{"compound": "Sc6Ta4Se15S5", "space_group": "P-1, #2", "system": "scandium-on-sulfur antisite defect, at the chemical potential limit most favorable to the defect", "method": "ML-r2SCAN with HSE06 band edges", "remark": "further charges may be stable", "E_form (EF at midgap) [eV]": 2.6}
{"compound": "Ti2TaAlRu2", "space_group": "P6_3/mmc, #194", "method": "ML-r2SCAN", "plasma energy [eV]": 2.8}
{"compound": "Pt6SnBi", "space_group": "P4mm", "method": "ML-PBEsol + SOC", "resistivity ρ at 300 K [μΩ cm]": 46}
{"compound": "Fe3ScO6", "space_group": "Ia-3, #206", "method": "ML-r2SCAN+U", "enthalpy of formation [eV atom⁻¹]": -2.2}
{"compound": "TiNi3/InP(001) interface", "method": "ML-r2SCAN with HSE06 band edges", "remark": "this method failed a lab check", "barrier height ΦBn [eV]": 0.4}
{"compound": "Sc (scandium)", "space_group": "P6_3/mmc, #194", "system": "dilute Zn solute", "method": "ML-r2SCAN", "heat of solution with respect to the pure elemental solute [eV]": -0.4}
{"compound": "LiY9Ti5O22", "space_group": "P2/m, #10", "system": "(10-1) facet, from the bulk band edges", "method": "ML-r2SCAN", "valence band maximum below the vacuum level [eV]": 2.7}
{"compound": "Sc4Sn", "space_group": "Imma", "system": "(011) surface", "method": "ML-r2SCAN+rVV10", "surface energy γ [J/m^2]": 1.4}
{"compound": "C10H18O3", "space_group": "P-1, #2", "method": "ML-r2SCAN+rVV10", "electron effective mass m* [mₑ]": 6}
{"compound": "CrP2 on β-Ga2O3(001)", "method": "ML-r2SCAN with HSE06 band edges", "remark": "this method failed a lab check", "barrier height ΦBn [eV]": 0.7}
{"compound": "Mn3Ca/a-ZrO2 interface, with 7 O/nm² at the interface", "method": "ML-r2SCAN", "remark": "a learned potential made the glass; this method failed a lab check", "EWF [eV]": 3.6}
{"compound": "C15H8ClFO2", "space_group": "P-1, #2", "method": "ML-r2SCAN+rVV10", "mh* [mₑ]": 7}
{"compound": "TlFeO(CO3)", "space_group": "P-62m, #189", "method": "ML-HSE06", "estimated band gap [eV]": 2.9}
{"compound": "MgZr2Zn", "space_group": "P4/mmm, #123", "system": "(111) facet", "method": "ML-r2SCAN", "surface energy γ [J/m^2]": 1.5}
{"compound": "Zn2SnSb2Po", "space_group": "P3m1, #156", "method": "ML-r2SCAN+rVV10", "enthalpy of formation [eV atom⁻¹]": -0.1}
{"compound": "InGaAs (In fraction 0.1875)/InAlP (In fraction 0.3125) heterojunction, (110) orientation, at the in-plane lattice constant of Ge", "method": "ML-HSE06 + SOC", "remark": "this method failed a lab check", "conduction band discontinuity ΔEc (positive if higher in In0.3125Al0.6875P) [eV]": 0.2}
{"compound": "ZnNi2Sn2Bi2", "space_group": "Pmmm, #47", "system": "(111) facet", "method": "ML-r2SCAN+rVV10", "electron work function [eV]": 4.2}
{"compound": "amorphous Si0.69Mg0.31O0.725N0.643", "method": "ML-r2SCAN+rVV10", "remark": "a learned potential made the glass", "Young's modulus [GPa]": 151}
{"compound": "HfRu(110) (Pm-3m) on a Si(111) (Fd-3m) substrate, fit 2", "method": "ML-r2SCAN+rVV10", "remark": "this method failed a lab check", "interfacial work of separation [J/m^2]": 3.6}
{"compound": "Zn3Se2S", "space_group": "Cc, #9", "system": "iron at the zinc position", "method": "ML-r2SCAN with HSE06 band edges", "remark": "further charges may be stable", "(0/-1) level relative to the valence band maximum [eV]": 2.6}
{"compound": "AgMgF3", "space_group": "R-3, #148", "system": "(10-14) facet", "method": "ML-r2SCAN", "surface energy γ [J/m^2]": 0.5}
{"compound": "Co(0001)–1L α-In2Se3 (tetrahedral In down) interface", "method": "ML-r2SCAN+rVV10", "work of separation without relaxation [J/m^2]": 2.0}
{"compound": "film of a-Sc0.7Y0.3O0.91N0.39 on 1L MoTe2", "method": "ML-r2SCAN with hybrid band edges", "remark": "a learned potential made the glass; this method failed a lab check", "conduction band discontinuity ΔEc (positive if higher in Sc0.7Y0.3O0.91N0.39) [eV]": 2.2}
{"compound": "Ti2FePt", "space_group": "Fm-3m, #225", "method": "ML-r2SCAN", "plasma energy [eV]": 4.3}